Machine-learning estimates for possibly hypothetical materials (not first-principles results).

1. MnRb₆Te₄ [P6₃mc, No. 186], calculated at 300 K: ML-r2SCAN+rVV10 lattice contribution to thermal conductivity in the isotopically pure limit 0.54 W m⁻¹ K⁻¹
2. Ga₂LuPt [Cmcm, No. 63], (041) surface: an ML model of the study of adsorption in HSE06 (starting from r2SCAN's structures) hybrid-DFT (HSE06) adsorption energy for *O -1.47 eV